Surrogate-model predictions (not simulated directly):

With ML-r²SCAN+rVV10, we obtain for melt-quenched amorphous 74.3HfO2-9.3Al2O3-16.4TiO2 (mol%) (remark: a learned potential made the glass) an energy of formation ΔEf of -3.59 eV/atom. With ML-r²SCAN+rVV10, we obtain for amorphous Ti41Ta40Pb19 oxide (remark: a learned potential made the glass) an energy of formation ΔEf of -2.94 eV/atom. With ML-r²SCAN+rVV10, we obtain for cubic Fe(110)/hexagonal MoSe2(0001), coincidence cell 2 (remark: this method failed a lab check) a W_sep of 1.27 J/m². Calculations on a dilute Rh solute in V (P63/mmc) with ML-r2SCAN yield a ΔH_sol (elemental solute reference) of -1.31 eV. Calculations on CaCu5Ag2 (I4/mmm, #139) with ML-r2SCAN yield a predicted energy gap of 0.00 eV. Calculations on Ga0.625In0.375As/Ga0.125Al0.875P, strained to In0.125Ga0.875As (001) with ML-HSE06+SOC (remark: this method failed a lab check) yield a valence band offset Ev(first layer) − Ev(second layer) of 0.85 eV. Calculations on a (10-12)-oriented surface of MgHf2N3 (P-3m1, #164) with ML-r2SCAN yield an OH adsorption energy (r2SCAN) of -2.04 eV. Calculations on a-ZrO2 covered by largely disordered AlMg, with 7 O/nm² at the interface with ML-r2SCAN (remark: a learned potential made the glass; this method failed a lab check) yield a gate electrode EWF of 3.40 eV. With ML-HSE06+SOC, we obtain for Ge0.6875Si0.3125/Si0.0625Ge0.84375Sn0.09375, strained to AlAs0.8125Sb0.1875 (110) (remark: this method failed a lab check) a conduction band offset Ec(second layer) − Ec(first layer) of 0.03 eV. With ML-r²SCAN+rVV10 with HSE06 band edges, we obtain for P-3m1 SnSe2(0001) on Pnma ScAlO3(100) a valence band offset Ev(film) − Ev(substrate) of 1.40 eV. Calculations on Mo5GeP4 (P-6m2, #187) with ML-r2SCAN yield a formation energy from the elements of -0.48 eV/atom. Calculations on a (20-21)-oriented surface of Mn3Rh2I12 (P622, #177) with ML-r2SCAN yield a surface energy γ of 0.16 J/m². With ML-r2SCAN, we obtain for ZrTi2 (P-62m, #189) a plasma frequency of 2.75 eV. Calculations on Mg6TiSe8 (Fm-3m) with ML-r²SCAN+rVV10 yield an electron effective mass m* of 1.79 m0. With ML-r²SCAN+rVV10, we obtain for Ag(001) on NaTaO3(001) (orthorhombic perovskite structure) (remark: this method failed a lab check) a W_sep of 0.63 J/m². With ML-r2SCAN, we obtain for melt-quenched amorphous 38SiO2-32ZnO-19SnO2-11WO3 (mol%) (remark: a learned potential made the glass) a static dielectric constant of 8.9.